| Crystal | Space group | Case | Functional | Remark | Result |
|---|---|---|---|---|---|
| CaAg3Rh2Se8 | P-1 | (100) surface | ML-r2SCAN | - | energy of adsorption of CH3 (r²SCAN meta-GGA) 0.51 eV |
| SrSiIrO6 | P312 | - | ML-r2SCAN | - | predicted VBM–CBM gap 0.65 eV |
| Ca2Lu3GaSi2O12 | I41/acd | - | ML-r2SCAN | - | K0 152 GPa |
| monolayer MoS2/AuIn2(111) | - | - | ML-r²SCAN+rVV10 | - | unrelaxed separation energy per unit area 0.47 J/m² |
| amorphous silver-tellurium-sulfur (12 at.% Ag, 77 at.% Te and 11 at.% S) | - | - | ML-r²SCAN+rVV10 | a learned potential made the glass | E-modulus 24.4 GPa |
| WK2O4 | I4/mmm | - | ML-r2SCAN | - | isotope-pure κph at T = 300 K, averaged over directions (BTE, r2SCAN) 5.5 W m-1 K-1 |
| ZrPbSi2Se6 | P312 | - | ML-r²SCAN+rVV10 | - | shear elastic modulus 15.7 GPa |
| In0.625Al0.0625Ga0.3125As/In0.3125Al0.6875P on InP(110) | - | - | ML-HSE06+SOC | this method failed a lab check | conduction-band edge of In0.3125Al0.6875P above that of In0.625Al0.0625Ga0.3125As 0.49 eV |